Output of a DFT surrogate for known or invented materials:

crystal; method; remark; result
amorphous Si59Al41 oxynitride with 33% N; ML-r2SCAN meta-GGA; a learned potential made the glass; predicted bandgap with tail states 3.60 eV
amorphous As91La9 oxynitride with 11% N; ML-HSE06 hybrid DFT; a learned potential made the glass; predicted bandgap with tail states 3.81 eV
amorphous 39.2Al₂O₃·20.8La₂O₃·40SiO₂; ML-r2SCAN meta-GGA; a learned potential made the glass; predicted bandgap with tail states 4.30 eV
amorphous Ge21Sb5Te67Se7; ML-HSE06 hybrid DFT; a learned potential made the glass; predicted bandgap without tail states 1.29 eV
a-Ga₂₇Si₁₃As₁₈Te₄₂; ML-r2SCAN+D3; a learned potential made the glass; predicted bandgap without tail states 1.36 eV
a-Ga₆Ge₁₆As₁₈Se₆₀; ML-r2SCAN+D3; a learned potential made the glass; predicted bandgap without tail states 1.70 eV
a-Ta₇Ga₄Ge₃₃As₉Te₄₇; ML-HSE06 hybrid DFT; a learned potential made the glass; predicted bandgap without tail states 1.38 eV
amorphous Ge23Si15As8S48Se6; ML-r2SCAN+D3; a learned potential made the glass; predicted bandgap without tail states 2.04 eV
amorphous 91.9SiO₂·4.9La₂O₃·3.2Ta₂O₅; ML-r2SCAN meta-GGA; a learned potential made the glass; predicted bandgap with tail states 4.44 eV
amorphous Y50Ga27Sr23 oxide; ML-HSE06 hybrid DFT; a learned potential made the glass; predicted bandgap with tail states 4.58 eV
amorphous As27Si15Te26Se32; ML-r2SCAN+D3; a learned potential made the glass; predicted bandgap without tail states 1.49 eV
amorphous 75.9SiO₂·9.2Al₂O₃·5.7Sc₂O₃·9.2TiO₂; ML-r2SCAN meta-GGA; a learned potential made the glass; predicted bandgap with tail states 3.44 eV
a-Si₀.₄₇Sr₀.₄₇Ta₀.₀₆O₀.₈₈N₀.₄₅₃; ML-r2SCAN meta-GGA; a learned potential made the glass; predicted bandgap with tail states 2.94 eV
amorphous 37Ta₂O₅·56.2SiO₂·6.8TiO₂; ML-HSE06 hybrid DFT; a learned potential made the glass; predicted bandgap with tail states 4.87 eV
amorphous Ti64Si20Sr16 oxide; ML-HSE06 hybrid DFT; a learned potential made the glass; predicted bandgap with tail states 4.24 eV
a-Si₃₀Se₇₀; ML-r2SCAN+D3; a learned potential made the glass; predicted bandgap without tail states 2.34 eV